Surrogate-model predictions

film of NbGa3 (101) (I4/mmm) on AgGaTe2 (110) (I-42d) by ML-estimated r2SCAN+rVV10 (remark: this method failed a lab check: work of separation) → interfacial work of separation 1.54 J m-2
film of Li2ZrF6 (10-10) (P-31m) on Ba3As2O8 (01-12) (R-3m) by ML-estimated r2SCAN+rVV10 → interfacial work of separation 0.59 J m-2